Machine-learning estimates for known or invented materials:

1. orthorhombic yttrium cobaltite(001) slab: ML-r2SCAN+U specific surface energy 1.97 J m-2
2. P213 RuSi(110) on P-4m2 AlInAs2(100) [zincblende (110)]: ML-r2SCAN+rVV10 with HSE06 band edges barrier height for holes going from RuSi to AlInAs₂ 0.77 eV
3. a-Ge–Si–Se–S (7 at.% Ge, 39 at.% Si, 46 at.% Se and 8 at.% S): an ML model of a learned potential mass density (ρ) 3.16 g/cc
4. TiRu(111)/Si₂N₂O(110) stack: ML-r2SCAN+rVV10 (remark: this method failed a lab check) W_sep 2.79 J m-2
5. BaBiFeTiO₆ in R3, No. 146: ML-r2SCAN+U, with HSE06's ε∞ low-frequency dielectric constant 42.0
6. Li₂SeO₃(001) slab in P1̄, No. 2, from the bulk band edges: ML-DFT-HSE06 IP 6.78 eV
7. germanium selenide in Pnma, No. 62, selenium vacancy hopping, ion charge: -2, path: the easiest: ML-HSE06 on a learned potential's paths diffusion energy barrier 0.72 eV
8. Ta3V3Zn38Te12Mo in P23: ML-DFT-r2SCAN heat of formation -0.14 eV atom⁻¹